Estimates, from a fitted model

# ML-estimated energy gap [eV]; ML-estimated formation enthalpy [eV/atom]; ML-estimated volume per atom V₀ [Å³]; ML-estimated thermal conductivity [W/(m K)]; ML-estimated compression modulus [GPa]
AuKCl3, 1.7 -1.11 28.1 0.79 16.3
Ag2SrGeTe4, 0.8 -0.55 30.2 0.52 32.1
P-1 Cr2CaNa2H4O10, 2.7 -1.77 11.77 1.9 37.7
GaCuNa2S3, 2.4 -1.03 20.5 1.2 39.6
Cd3Sm3Na4As3O5, 1.5 -1.82 18.38 1.6 65
Ga3S3As, 2.3 -0.82 21.8 2.7 47.8
CN4Zr2, 3.1 -1.20 12.65 6.0 154
TaSmSr2O6, 4.4 -3.45 14.50 2.1 140
CuAl0.3In0.7Te2, 1.3 -0.37 28.8 2.5 45.9
Zn9Mg2CaAs8, 1.0 -0.49 20.1 1.9 62
CdIn1.94Al0.06S4, 2.4 -0.81 22.5 2.6 77
Sn0.9Ti0.1O2, 3.9 -2.09 11.73 26 207
Zn2Sc2Sr3S2O5, 3.7 -2.82 15.74 2.2 94
Mo2BiFeS9, 0.9 -0.50 22.1 2.0 36.0
Nd3Ca6P6N17, 3.8 -1.34 12.96 3.3 124
Pt0.25Pb0.75Cl2, 2.6 -1.04 25.7 0.50 30.6
Li0.9Na0.1Cl, 8.8 -2.12 17.77 2.3 32.5
AgGa0.4In0.6Te2, 1.1 -0.30 31.4 1.2 37.5
Zn6Te7, 2.2 -0.59 28.2 10 49.2
GaLiBr3, 4.0 -1.34 27.2 1.0 17.3
LiMgP0.79V0.21O4, 3.8 -2.80 10.30 3.3 93
Sc7Se11Tl, 1.2 -1.77 24.2 1.5 58
K2As2O5F2, 5.0 -1.98 15.91 1.5 27.4
BaLaAgTe3, 1.7 -1.48 33.6 0.8 35.5